Task: estimate the ML-r2SCAN result for SrCa2V2O8 (space group R-3, #148).
Answer: hole effective mass 4.4 m0

Q: What does ML-r2SCAN give for ScAgSeS (space group R-3m, #166)?
A: The hole effective mass is 0.85 m0.

Q: What does ML-r2SCAN give for Sr3Gd4O9 (space group R32)?
A: The hole effective mass is 4.1 m0.

Q: What does ML-r2SCAN give for CuBe(CrO4)2 (space group Pn-3)?
A: The hole effective mass is 11.0 m0.

Task: estimate the ML-r2SCAN+U result for HfAl9In4BO23 (space group P-1, #2).
Answer: hole effective mass 7.5 m0

Task: estimate the ML-r2SCAN result for Mg2La6Cu3TiO16 (space group Cmmm).
Answer: hole effective mass 1.61 m0

Q: What does ML-r2SCAN give for Sr3Hf2B6O16 (space group P-1, #2)?
A: The hole effective mass is 6.7 m0.

Q: What does ML-r2SCAN give for BaAg2SnS4 (space group P3_121, #152)?
A: The hole effective mass is 0.99 m0.

Q: What does ML-r2SCAN+rVV10 give for CsTlBr3 (space group R-3)?
A: The hole effective mass is 0.62 m0.

Q: What does ML-r2SCAN+rVV10 give for Tb3CuSnS7 (space group P6_3, #173)?
A: The hole effective mass is 1.26 m0.

Q: What does ML-r2SCAN+rVV10 give for C8H6ClNO4 (space group P-1)?
A: The hole effective mass is 7.3 m0.

Q: What does ML-r2SCAN+rVV10 give for C12H8AgN3O5 (space group P-1, #2)?
A: The hole effective mass is 9.6 m0.

Task: estimate the ML-r2SCAN+rVV10 result for RbZrS2F (space group P21/m).
Answer: hole effective mass 1.03 m0

Task: estimate the ML-r2SCAN+rVV10 result for SiC3H9Br (space group P21/m).
Answer: hole effective mass 4.7 m0

Task: estimate the ML-r2SCAN+rVV10 result for Na2USnSe4 (space group P2/m, #10).
Answer: hole effective mass 1.02 m0

Q: What does ML-r2SCAN+rVV10 give for K2Cu2ZrTe4 (space group C222)?
A: The hole effective mass is 0.76 m0.

Task: estimate the ML-r2SCAN+U result for stannous pyrophosphate (space group P2_1/c, #14).
Answer: hole effective mass 2.73 m0

Task: estimate the ML-r2SCAN+U result for YW2F11 (space group Ibam).
Answer: hole effective mass 10.4 m0

Task: estimate the ML-r2SCAN+rVV10 result for Cs2RbTbBr6 (space group Fm-3m, #225).
Answer: hole effective mass 2.36 m0

Task: estimate the ML-r2SCAN result for La2TiTaN5 (space group Cmc21).
Answer: hole effective mass 1.04 m0

Q: What does ML-r2SCAN+rVV10, without spin-orbit coupling, averaged at 300 K, over all directions give for ZnBeTe2 (space group P2_1/m, #11)?
A: The average hole effective mass is 0.43 m0.

Task: estimate the ML-r2SCAN+rVV10 result for RbNaCeS3 (space group P2_1/m, #11).
Answer: hole effective mass 4.5 m0

Q: What does ML-r2SCAN give for Al2CuTcF6 (space group Fm-3m, #225)?
A: The hole effective mass is 5.3 m0.

Task: estimate the ML-r2SCAN+rVV10 result for BeAg2SiTeSe3 (space group Cm).
Answer: hole effective mass 0.62 m0